Machine-learning estimates, not calculations

Formula & Method & Work of separation [J/m²] \\
\hline
Ba$_{2}$ZrO$_{4}$(001) grown on MgI$_{2}$(0001) & ML-r2SCAN+rVV10 & 0.2 \\
Pmmn Cu3Al(001) on P6/mmm LaCu2(0001) & ML-r2SCAN+rVV10 & 2.8 \\
Bi$_{2}$SiO$_{5}$(100) grown on ScAl$_{3}$N$_{4}$(010) [wurtzite (11-20)] & ML-r2SCAN+rVV10 & 3.1 \\
Mg(10-10) grown on TaAs(101) & ML-r2SCAN+rVV10 & 1.8 \\